ML-r²SCAN gives YPtZn [Pnma, orthorhombic] a solar absorptance at zero transmittance of 39 %.
ML-r²SCAN predicts that Y4As2PO [P2/m, monoclinic] has a solar absorptance at zero transmittance of 66 %.